These calculated values have been blurred a little, so none is exact.

Checked the approximate HSE association energy for W_Hf²⁺ + V_Hf⁰ → (W_Hf-V_Hf)²⁺ (isolated defects minus complex) for a vacancy on the Hf sublattice paired with a W dopant on a Hf site in monoclinic hafnia (P2_1/c) (remark: W_Hf–v_Hf(+2) can rearrange into a lower defect; the host may rearrange around W_Hf–v_Hf(+2); a lower state of W_Hf–v_Hf(+2) may be missing; W_Hf–v_Hf can rearrange into a lower defect; the host may rearrange around v_Hf(0)) and got about 0.6 eV.
The energy barrier for migration along [0 0 1] for Au migration by the interstitial mechanism in HfO2 (Pca21, polar orthorhombic, charge -1) (remark: In r2SCAN a form with the displaced host atom further from the guest, or the host further rearranged, lies up to 0.1 eV below the lowest compact form), according to approximate HSE, is 1.4 eV.
In approximate r²SCAN+rVV10 with HSE06 band edges, the valence band lineup (BaMg2Bi2 measured from CdSe) associated with P-3m1 BaMg2Bi2(0001) on P63mc CdSe(10-10) is 1.2 eV.
The value we adopt for the approximate r²SCAN (VASP, relaxed) segregation energy E_seg from the bulk of the B_Si defect coordinated to 3 Co and 2 Si at site 3 in plane 1 of Si/a-Co0.50Si0.50 junction sample 4 is about 0.5 eV.
According to approximate HSE, the association energy for Mg_In⁻ + F_i⁰ → (Mg_In-F_i)⁻ (isolated defects minus complex) for Mg on In's site next to interstitial F in bixbyite In2O3 (Ia-3) (remark: Mg_In–F_i can rearrange into a lower defect; F_i can rearrange into a lower defect) equals about 0.37 eV.
Applied to diffusion of interstitial Ti in germanium (Ge) (q=+1, unpaired electrons: 3), approximate r²SCAN gives the three-dimensional migration energy as 1.5 eV.
Going by approximate HSE, the metastable trap depth E_c − E_t (2+/+) for C on O's site next to Sn on In's site in bixbyite In2O3 (Ia-3) should be about 0.11 eV.
Evaluating the valence band lineup (Al0.8125Ga0.1875P measured from GaP) for Al0.8125Ga0.1875P/GaP on Al0.375Ga0.625P(001) with approximate HSE06 with spin–orbit coupling gives -0.30 eV.
In this work, the association energy for E_F at the CBM (isolated defects minus complex) for Cd on In's site next to Se on P's site in zinc-blende InP (F-43m) at the approximate HSE level is about 0.32 eV.
If approximate dielectric-dependent hybrid with spin–orbit coupling is used for β-Ga2O3/β-Al1.25In0.5Ga0.25O3 grown on β-Al0.5Ga1.5O3(010), the resulting conduction band lineup (β-Al1.25In0.5Ga0.25O3 measured from β-Ga2O3) is about 0.4 eV.
Approximate r²SCAN predicts the diffusional activation energy for diffusion of Ti-site Pt via Ti vacancies in hcp titanium to be about 3.01 eV.
Checked the approximate HSE metastable trap depth E_c − E_t (−/2−) for a vacancy on the Ga sublattice paired with an Al dopant on a Ga site in IGZO (InGaZnO4) (P2/m, ordered alloy phase) (remark: Al_Ga–v_Ga can rearrange into a lower defect) and got 1.82 eV.
